Task: estimate the ML-HSE06 hybrid DFT result for BaSiF6 (R-3m).
Answer: predicted E_gap 10.08 eV

Q: What does ML-HSE06 hybrid DFT give for CaMgBi2SbAsO10 (P1)?
A: The predicted E_gap is 3.87 eV.

Task: estimate the ML-DD-r2SCANH result for LiAgSb2S4 (I4/mcm).
Answer: predicted E_gap 0.97 eV

Task: estimate the ML-HSE06 hybrid DFT result for MgZnC (P1).
Answer: predicted E_gap 0.00 eV